A fitted model's guesses (not first-principles results):

With ML-r2SCAN+rVV10, we obtain for amorphous 85TiO₂·11HfO₂·4SrO (remark: a learned potential made the glass) a density (d) of 4.64 g/cm3.
With ML-r2SCAN+rVV10, we obtain for amorphous 31.7Ga₂O₃-49.3GeO₂-9.2Na₂O-9.9TiO₂ (mol%) (remark: a learned potential made the glass) a density (d) of 4.40 g/cm3.
Calculations on amorphous 51Nb₂O₅-31Ta₂O₅-18Al₂O₃ (mol%) with ML-r2SCAN+rVV10 (remark: a learned potential made the glass) yield a density (d) of 5.11 g/cm3.
With ML-r2SCAN+rVV10, we obtain for amorphous Ge₁₃Sb₈Se₇₉ (remark: a learned potential made the glass) a density (d) of 4.40 g/cm3.
Calculations on amorphous Ge₁₂Si₂₃As₂₄Se₄₁ with ML-r2SCAN+rVV10 (remark: a learned potential made the glass) yield a density (d) of 3.90 g/cm3.
Calculations on amorphous Si39Se43S18 with ML-r2SCAN+rVV10 (remark: a learned potential made the glass) yield a density (d) of 2.84 g/cm3.
Calculations on amorphous 70La₂O₃-24Ta₂O₅-6Al₂O₃ (mol%) with ML-r2SCAN+rVV10 (remark: a learned potential made the glass) yield a density (d) of 6.69 g/cm3.
With ML-r2SCAN+rVV10, we obtain for amorphous Ta70Sr24Ba6 oxide (remark: a learned potential made the glass) a density (d) of 6.98 g/cm3.
Calculations on amorphous Ge₁₀Si₉As₂₇Te₅₄ with ML-r2SCAN+rVV10 (remark: a learned potential made the glass) yield a density (d) of 5.04 g/cm3.
Calculations on amorphous Ge30Sb8As52Te10 with ML-r2SCAN+rVV10 (remark: a learned potential made the glass) yield a density (d) of 5.22 g/cm3.
With ML-r2SCAN+rVV10, we obtain for amorphous Al68Sn19Zr13 oxide (remark: a learned potential made the glass) a density (d) of 4.36 g/cm3.
Calculations on amorphous Ni₅₀Co₁₅B₃₅ with ML-r2SCAN meta-GGA (remark: a learned potential made the glass) yield a density (d) of 7.89 g/cm3.
Calculations on amorphous Bi82N18 with ML-r2SCAN meta-GGA (remark: a learned potential made the glass) yield a density (d) of 7.79 g/cm3.
Calculations on amorphous 64.3ZrO₂-19Ta₂O₅-16.7SiO₂ (mol%) with ML-r2SCAN+rVV10 (remark: a learned potential made the glass) yield a density (d) of 5.89 g/cm3.
With ML-r2SCAN+rVV10, we obtain for amorphous Hf₁₂Te₈₈ (remark: a learned potential made the glass) a density (d) of 6.00 g/cm3.
Calculations on amorphous Si₀.₈₄Al₀.₁Ba₀.₀₆O₀.₄₈₃N₀.₉₃₈ with ML-r2SCAN+rVV10 (remark: a learned potential made the glass) yield a density (d) of 3.10 g/cm3.
With ML-r2SCAN meta-GGA, we obtain for amorphous Ti₄₅Nb₁₄Si₄₁ (remark: a learned potential made the glass) a density (d) of 4.96 g/cm3.
With ML-r2SCAN+rVV10, we obtain for amorphous Hf₁₈As₂₆Se₂₄S₃₂ (remark: a learned potential made the glass) a density (d) of 5.24 g/cm3.
Calculations on amorphous 61Ta₂O₅-28Nb₂O₅-11Y₂O₃ (mol%) with ML-r2SCAN+rVV10 (remark: a learned potential made the glass) yield a density (d) of 6.42 g/cm3.
With ML-r2SCAN+rVV10, we obtain for amorphous Si₀.₈₆Zr₀.₁₄O₀.₅₂₈N₀.₉₈₁ (remark: a learned potential made the glass) a density (d) of 3.27 g/cm3.
Calculations on amorphous Si43Fe26Li20Sr11 oxide with ML-r2SCAN+rVV10 (remark: a learned potential made the glass) yield a density (d) of 3.24 g/cm3.
With ML-r2SCAN+rVV10, we obtain for amorphous In₁₈Si₃₄Te₄₄S₄ (remark: a learned potential made the glass) a density (d) of 4.63 g/cm3.
Calculations on amorphous 86.4SiO₂·13.6P₂O₅ with ML-r2SCAN+rVV10 (remark: a learned potential made the glass) yield a density (d) of 2.30 g/cm3.
With ML-r2SCAN+rVV10, we obtain for amorphous Si82La18 oxynitride with 74% N (remark: a learned potential made the glass) a density (d) of 3.78 g/cm3.
With ML-r2SCAN+rVV10, we obtain for amorphous Bi₂₄Sb₁₄Te₆₂ (remark: a learned potential made the glass) a density (d) of 6.24 g/cm3.
Calculations on amorphous 48.2Nb₂O₅-17.9La₂O₃-12.5Al₂O₃-21.4TiO₂ (mol%) with ML-r2SCAN+rVV10 (remark: a learned potential made the glass) yield a density (d) of 4.77 g/cm3.
Calculations on amorphous 86.6GeO₂·10.3MgO·3.1La₂O₃ with ML-r2SCAN+rVV10 (remark: a learned potential made the glass) yield a density (d) of 4.12 g/cm3.
With ML-r2SCAN+rVV10, we obtain for amorphous 59.3TiO₂-30.8HfO₂-9.9Al₂O₃ (mol%) (remark: a learned potential made the glass) a density (d) of 5.56 g/cm3.
Calculations on amorphous N40Si31P29 oxide with ML-r2SCAN+rVV10 (remark: a learned potential made the glass) yield a density (d) of 2.86 g/cm3.
With ML-r2SCAN meta-GGA, we obtain for amorphous Fe₃₉Co₃₂B₂₉ (remark: a learned potential made the glass) a density (d) of 7.59 g/cm3.
With ML-r2SCAN+rVV10, we obtain for amorphous Nb₁₇As₁₆Te₉Se₅₈ (remark: a learned potential made the glass) a density (d) of 4.72 g/cm3.
Calculations on amorphous Ge84Zr16 oxide with ML-r2SCAN+rVV10 (remark: a learned potential made the glass) yield a density (d) of 3.92 g/cm3.